{"compound": "B22C3Se4", "space_group": "P-3m1", "method": "ML-r2SCAN meta-GGA", "elastic shear modulus [GPa]": 68}
{"compound": "Fe2BeB2", "space_group": "P4/mbm", "method": "ML-r2SCAN meta-GGA", "elastic shear modulus [GPa]": 183}
{"compound": "YbP6", "space_group": "P1", "method": "ML-r2SCAN meta-GGA", "elastic shear modulus [GPa]": 30.1}
{"compound": "ReGeSi", "space_group": "P4/nmm", "method": "ML-r2SCAN meta-GGA", "elastic shear modulus [GPa]": 124}